Formula, Symmetry, Case, Method, Remark, Result
amorphous Sb29Se28Ge27S16, -, -, ML-r²SCAN, a learned potential made the glass, static dielectric constant 22.6
Ir3La–a-SiO2 interface, -, -, ML-r²SCAN, a learned potential made the glass; this method failed a lab check, effective work function 3.45 eV
R-3m Bi2Te3(0001) on Pnma GeS(100), -, -, ML-r2SCAN+rVV10 with HSE06 band edges, -, valence offset (film less substrate) -0.30 eV
amorphous Hf0.54Zr0.22Al0.19Ti0.05O0.84N0.71, -, -, ML-r2SCAN+rVV10, a learned potential made the glass, Young's modulus 161 GPa
monoclinic CaMn2Al2, P21/m, -, ML-r²SCAN, without LO-TO splitting, top optical phonon 317 cm⁻¹
orthorhombic NaTaS3, Cmcm, W incorporated on the Ta sublattice, ML-r2SCAN with HSE06 band edges, further charges may be stable, transition level above valence band (0/-1) 0.83 eV
half-Heusler DyNiSb, -, -, ML-r²SCAN, -, energy of formation -1.02 eV per atom
monoclinic Ag3FeP2O8, C2/c, -, ML-r2SCAN+U, -, bulk modulus 110 GPa
NbO on top of BeTe (110), -, -, ML-r²SCAN, -, interface energy -0.89 J/m²
Na(110) on Ta2Si(112) (CuAl2 structure), -, -, ML-r2SCAN+rVV10, this method failed a lab check, work of separation 1.35 J/m²
orthorhombic Hf3Al, Pmmn, "pair of Al_Hf and Hf_Al antisite defects, charge: 0", ML-r²SCAN, -, energy to exchange two nearby atoms 1.29 eV
Zr, P63/mmc, dilute Ti solute, ML-r²SCAN, -, heat of solution from its element 0.26 eV
amorphous Sb43Sc31Y26 oxide, -, -, an ML model of a learned potential, -, density 4.60 g/cm³
"Ca3Co–a-ZrO2 interface, interfacial oxygen 7 nm⁻²", -, -, ML-r²SCAN, a learned potential made the glass, unrelaxed work of separation 3.21 J/m²
"orthorhombic AlInN2 (100) [wurtzite (11-20)]/monoclinic BiScO3 (010), coincidence cell 2", -, -, ML-r2SCAN+rVV10, this method failed a lab check, work of separation 2.60 J/m²
hexagonal ZnSe, P63mc, Se-on-Zn antisite defect, ML-HSE, further charges may be stable, transition level above valence band (+1/0) 0.55 eV
thortveitite-structured Y2Si2O7 (111)/Fe (110) interface, -, -, ML-r2SCAN+rVV10, this method failed a lab check, work of separation 1.31 J/m²
orthorhombic Nd3LuPd2I2O11, Cmcm, -, ML-r²SCAN, without LO-TO splitting, top optical phonon 711 cm⁻¹
trigonal Li2SrCr2Se5, P3, "Li-on-Sr antisite defect, at the chemical potential limit most favorable to the defect", ML-r2SCAN+rVV10 with HSE06 band edges, further charges may be stable, formation energy with Fermi level in mid gap 0.43 eV
rhombohedral KRb6TaO6, R-3m, -, ML-r²SCAN, -, bulk modulus 34.5 GPa
orthorhombic BaRhAs, Immm, (001) surface plane, ML-r2SCAN+rVV10, -, surface energy 0.64 J/m²
amorphous S58Ga22As20, -, -, ML-r2SCAN+rVV10, a learned potential made the glass, density 3.29 g/cm³
Sr5Si3 on InAs(001), -, -, ML-r2SCAN with HSE06 band edges, this method failed a lab check, electron barrier -0.56 eV
Sn, I41/amd, dilute Pt solute, ML-r²SCAN, -, heat of solution from its element -0.53 eV